Estimated by a model fitted to DFT

| formula | theory | remark | work of separation [J/m²] |
|---|---|---|---|
| Fm-3m Pb(111) on P63/mmc Nb2AlC(0001) | ML-r2SCAN+rVV10 | - | 2.73 |
| ScPd3(100) (Pm-3m) on top of PrScO3(001) (Pnma) | ML-r2SCAN+rVV10 | this method failed a lab check: work of separation | 1.8 |
| ScSb(100) (Fm-3m) on top of TbAs(100) (Fm-3m) | ML-r2SCAN+rVV10 | - | 1.42 |
| Cs2O(0001) (R-3m) on top of Sr4P2O(101) (I4/mmm) | ML-r2SCAN+rVV10 | - | 0.41 |
| P-3m1 Co2AlSi2(01-11) on Pm-3m YZn(100) | ML-r2SCAN+rVV10 | - | 2.92 |
| ThRh3(100) (Pm-3m) on top of Ba2In2O5(100) (Ima2) | ML-r2SCAN+rVV10 | this method failed a lab check: work of separation | 2.35 |
| P4/nmm ZrSiS(001) on Cmcm NiB(010) | ML-r2SCAN+rVV10 | - | 0.94 |
| IrGe(001) (Pnma) on top of MgS(100) (Fm-3m) | ML-r2SCAN+rVV10 | this method failed a lab check: work of separation | 0.72 |
| P213 CoSi(110) on P42/mnm IrO2(100) | ML-r2SCAN+rVV10 | - | 3.7 |
| K(110)/SrVO3(110) interface | ML-r2SCAN+rVV10 | this method has passed no lab check, and failed one on pairs that react | 0.83 |
| Ni(100) (Fm-3m) on top of LaCuO2(01-12) (R-3m) | ML-r2SCAN+rVV10 | this method failed a lab check: work of separation | 1.61 |
| NaAlF4(010) (Cmcm) on top of C(100) (Fd-3m) | ML-r2SCAN+rVV10 | - | 0.29 |
| Zr(0001)/ZnTiO3(10−14) interface | ML-r2SCAN+rVV10 | this method failed a lab check: a work of adhesion's change between two substrates | 3.15 |
| P21/c Pd7Se2(10-1) on P63/mmc Hf(0001) | ML-r2SCAN+rVV10 | - | 4.54 |
| La(111) on Pd2Si(11−21) (Fe2P structure) | ML-r2SCAN+rVV10 | this method has passed no lab check, and failed one on pairs that react | 2.87 |
| Y3Ge5(001) (Fdd2) on top of Cr(100) (Im-3m) | ML-r2SCAN+rVV10 | - | 3.16 |